Estimates, from a fitted model

Columns: ML-estimated band-gap energy [eV]; ML-estimated optical dielectric constant
aluminum gallium silver sulfide (AlGaAg2S4): 3.0, 5.4
bismuth aluminum gallium oxide (BiAl0.98Ga0.02O3): 3.6, 5.2
BaNa3ZrCd3As5: 0.9, 9.8
B0.95Ge0.05: 1.9, 8.1
nickel zinc molybdenum oxide (NiZnMo3O8): 1.5, 5.7
cubic Rb2PtBr6 (rubidium hexabromoplatinate) (Fm-3m): 1.8, 3.87
Sr0.9Fe0.1ZrF6: 4.7, 2.02
As0.8V0.2Mg2BiO6: 3.4, 3.52
CuNbTl2Se4: 1.6, 7.9
lithium copper platinum selenide (LiCu3PtSe4): 0.8, 9.9
Mg2.7In0.3B50C8: 2.5, 7.3
Sr2V0.06Fe0.94ClO3: 2.2, 4.03
TbHSe: 2.1, 8.0
CdSe0.43S0.57 (Pmn21): 2.0, 5.6
Cs0.25K0.75InSn2S6: 2.3, 5.4
monoclinic Na4.8K0.2GeAs3 (P21/c): 1.3, 7.3
In4H19Cs19Hg7N4S19: 2.5, 4.01
Ag5.85Cu0.15PS5Br: 2.0, 6.0
lithium mercury bromide (LiHgBr3): 3.3, 3.76
SrGe0.6Si0.4O3: 5.2, 3.02
Ca3O4: 4.7, 3.34
SrTmHoCuO5: 2.2, 4.41
strontium cadmium tin sulfide (SrCdSnS4): 2.6, 5.1
MnLa1.6Pr0.4MgO6: 2.3, 4.87